Estimated by a model fitted to DFT

cubic LaSe(100) grown on orthorhombic CuSbS2(001) by surrogate r2SCAN+rVV10 (remark: this method failed a lab check: work of separation) → interface separation energy 1.64 J m-2
monoclinic Sr2Ru3O10(10-1) grown on cubic perovskite KMgH3(110) by surrogate r2SCAN+rVV10 (remark: this method failed a lab check: work of separation) → interface separation energy 2.09 J m-2
orthorhombic IrGe(001) grown on cubic SrF2(111) by surrogate r2SCAN+rVV10 (remark: this method failed a lab check: work of separation) → interface separation energy 0.54 J m-2
tetragonal SnF4(001) grown on trigonal La2O3(0001) by surrogate r2SCAN+rVV10 → interface separation energy 0.29 J m-2
Cmcm SrSn(111) on Pbam Ru5Si3(010) by surrogate r2SCAN+rVV10 → interface separation energy 2.41 J m-2
GdFeO3-type SrRuO3(100) grown on orthorhombic perovskite NdScO3(100) by surrogate r2SCAN+rVV10 (remark: this method failed a lab check: work of separation) → interface separation energy 3.34 J m-2
hexagonal La(0001) grown on orthorhombic WP2(010) by surrogate r2SCAN+rVV10 → interface separation energy 2.93 J m-2
B2 TmTl(100) grown on cubic C(100) by surrogate r2SCAN+rVV10 (remark: this method failed a lab check: work of separation) → interface separation energy 4.39 J m-2
cubic BaF2(110) grown on orthorhombic Sc2Se3(001) by surrogate r2SCAN+rVV10 → interface separation energy 0.96 J m-2
cubic RuAl(100) grown on tetragonal BaO2(001) by surrogate r2SCAN+rVV10 (remark: this method failed a lab check: work of separation) → interface separation energy 3.55 J m-2
MAX-phase Ti2GaN(0001) grown on cubic Ir(100) by surrogate r2SCAN+rVV10 → interface separation energy 6.98 J m-2
Pm-3m ScPt(111) on P63/mmc Ta2AlC(0001) by surrogate r2SCAN+rVV10 → interface separation energy 3.89 J m-2
TiAl3-type NbGa3(101) grown on D8m W5Si3(100) by surrogate r2SCAN+rVV10 → interface separation energy 2.8 J m-2
Zr(0001) coating on ZrO2(001) (tetragonal zirconia structure) by surrogate r2SCAN+rVV10 (remark: this method failed a lab check: a work of adhesion's change between two substrates) → work of interfacial separation per unit area 2.63 J m-2
cubic HfRu(111) grown on hexagonal ZrB2(10-11) by surrogate r2SCAN+rVV10 → interface separation energy 4.06 J m-2
ε-Cu15Si4(100) grown on trigonal CaIr2P2(10-10) by surrogate r2SCAN+rVV10 (remark: this method failed a lab check: work of separation) → interface separation energy 2.08 J m-2